Rough figures, taken from calculations and perturbed at random

According to approximate r2SCAN, Li in interstitial configuration with charge +1 in Al2O3 in C2/m (θ-phase) has a migration barrier (along [0 1 0]) of 0.48 eV.